Estimated by a model fitted to DFT

At the ML-estimated r2SCAN+rVV10 level, Mo(100) on a Ca₂Si(100) substrate (remark: this method failed a lab check: work of separation) shows a work of separation of 2.48 J m⁻².
At the ML-estimated r2SCAN+rVV10 level, P6/mmm MgB2(0001) on Pnma BaI2(100) (remark: this method failed a lab check: work of separation) shows a work of separation of 0.52 J m⁻².